# Values estimated by a neural network for possibly hypothetical materials

When rhombohedral Hf-V-Co compound Hf2V3Co(01-15) surface (R-3m, rhombohedral) is calculated with ML-RPBE, the E_ads(O) from RPBE is -3.07 eV. We ran ML-r2SCAN with HSE06 band edges on the Ge(111)–BeAu interface (remark: this method failed a lab check) and found that its Schottky barrier height for electrons is 0.71 eV.